Rough figures, taken from calculations and perturbed at random

We ran approximate HSE06 on a single Be atom replacing Si as a nearest neighbour of F at an interstitial site in 4H-SiC (remark: Be_Si–F_i can rearrange into a lower defect) and found that its charge-conserving binding energy for Be_Si(-2) + F_i(+1) → Be_Si–F_i(-1) is 2.79 eV.

We ran approximate HSE06 on B on Si's site next to Ge on Si's site in α-quartz SiO2 and found that its pair binding energy (B_Si(-1) + Ge_Si(0) → B_Si–Ge_Si(-1)) is 0.02 eV.